compound & symmetry & theory & electron effective mass in the ab plane [m_0] \\
\hline
HgSbO$_{3}$ & P-31m, No. 162 & ML-r2SCAN & 0.31 \\
BaCaMo$_{2}$S$_{8}$ & I-4m2, No. 119 & ML-r2SCAN & 1.08 \\
Li$_{5}$(VO$_{4}$)Te & I-4, No. 82 & ML-r2SCAN & 4.2 \\
Bi$_{3}$(SO$_{6}$)(GaO$_{3}$) & P6$_{3}$, No. 173 & ML-r2SCAN & 0.85 \\
Cs$_{3}$Tl$_{3}$ZnBr$_{8}$ & R-3m, No. 166 & ML-r2SCAN+rVV10 & 0.61 \\
cadmium phosphorus triselenide & R-3, No. 148 & ML-r2SCAN+rVV10 & 0.168 \\
CaMn(BO$_{3}$)$_{2}$ & R-3, No. 148 & ML-r2SCAN+U & 5.2 \\
FrLuNb$_{2}$O$_{7}$ & P4/mmm, No. 123 & ML-r2SCAN & 0.38 \\
KAlNi$_{5}$Sn$_{2}$F$_{18}$ & P-31c, No. 163 & ML-r2SCAN+U & 13.7 \\
BaCoAsO$_{6}$ & P312, No. 149 & ML-r2SCAN+U & 5.3 \\
AlHgKF6 & No. 163 & ML-r2SCAN & 0.81 \\
Fr$_{2}$SF$_{5}$ & P4/mmm, No. 123 & ML-r2SCAN+U & 7.1 \\